Estimates from a network trained on simulations:

[ML-r2SCAN meta-GGA] SrI2·2H2O in C2/c, (11-1) facet, from the bulk band edges: VBM depth below vacuum = 6.33 eV
[ML-HSE06 hybrid DFT] BiCoO3 in R-3c, (10-14) surface, from the bulk band edges: VBM depth below vacuum = 6.73 eV
[ML-HSE06 hybrid DFT] InCl3 (indium(III) chloride) in Pm-3m, (211) facet, from the bulk band edges: VBM depth below vacuum = 9.53 eV
[ML-r2SCAN+rVV10] Ag24As7PS32 in Cm, (010) facet, from the bulk band edges: VBM depth below vacuum = 5.79 eV
[ML-HSE06 hybrid DFT] YB3S6 in Ibam, (011) facet, from the bulk band edges: VBM depth below vacuum = 6.91 eV
[ML-HSE06 hybrid DFT] BaMnAs2O7 in P-1, (01-1) surface, from the bulk band edges: VBM depth below vacuum = 6.80 eV
[ML-r2SCAN+U] rubidium magnesium oxide RbMgO2 in P-1, (110) facet, from the bulk band edges: VBM depth below vacuum = 3.14 eV
[ML-r2SCAN meta-GGA] potassium manganese tin chloride K2MnSnCl6 in P-1, (-111) facet, from the bulk band edges: VBM depth below vacuum = 5.70 eV
[ML-HSE06 hybrid DFT] GaVO3 in P63/mmc, (0001) surface, from the bulk band edges: VBM depth below vacuum = 6.32 eV
[ML-HSE06 hybrid DFT] Be2AuAlO4 in P-3m1, (11-22) surface, from the bulk band edges: VBM depth below vacuum = 5.35 eV
[ML-HSE06 hybrid DFT] manganese copper oxide MnCuO3 in C2/c, (110) facet, from the bulk band edges: VBM depth below vacuum = 7.55 eV
[ML-r2SCAN meta-GGA] Gd2Si2O7 in P21/c, (10-1) surface, from the bulk band edges: VBM depth below vacuum = 7.42 eV
[ML-HSE06 hybrid DFT] magnesium bismuth oxide Mg2Bi2O5 in Immm, (130) facet, from the bulk band edges: VBM depth below vacuum = 5.44 eV
[ML-r2SCAN+U] calcium lanthanum molybdenum oxide CaLaMo2O8 in I-4, (211) facet, from the bulk band edges: VBM depth below vacuum = 4.99 eV
[ML-r2SCAN+rVV10] B3GaSb4 in I-42m, (101) surface, from the bulk band edges: VBM depth below vacuum = 4.37 eV
[ML-r2SCAN meta-GGA] C17H15NO4 in P4_2/nbc, (001) facet, from the bulk band edges: VBM depth below vacuum = 5.22 eV